a-Si0.82Ti0.18O1.74N0.17
functional: an ML model of a learned potential
density: 2.44 g/cm³

amorphous Al0.62Ta0.29Si0.09O1.84
functional: an ML model of a learned potential
density: 4.54 g/cm³

amorphous Si0.69Sc0.24Y0.07O1.85
functional: an ML model of a learned potential
density: 2.70 g/cm³

amorphous La0.55Al0.36Si0.09O1.55
functional: an ML model of a learned potential
density: 4.92 g/cm³

amorphous Si0.64Al0.19Y0.17O1.82
functional: an ML model of a learned potential
density: 2.79 g/cm³

amorphous Se0.39Te0.32Ge0.18Si0.11
functional: an ML model of a learned potential
density: 4.31 g/cm³

amorphous Si7P16Se77
functional: an ML model of a learned potential
density: 3.76 g/cm³

amorphous Sb0.35Te0.31As0.16Si0.1S0.08
functional: an ML model of a learned potential
density: 5.21 g/cm³

amorphous Te0.61Se0.22Si0.11Ga0.06
functional: an ML model of a learned potential
density: 4.87 g/cm³

amorphous Te36As19Se34S11
functional: an ML model of a learned potential
density: 4.69 g/cm³

amorphous Se0.4Ge0.23Ga0.23Si0.14
functional: an ML model of a learned potential
density: 4.43 g/cm³

amorphous Si0.67Al0.28Ti0.05O1.86
functional: an ML model of a learned potential
density: 2.32 g/cm³